Machine-learning estimates, not calculations

[ML-predicted r²SCAN+rVV10] Pm-3m HoTl(100) on C2/m CuAl(001): work of separation = 3.2 J/m2
[ML-predicted r²SCAN+rVV10] Co2MnSi(110)/Pt5Se4(001) interface: work of separation = 2 J/m2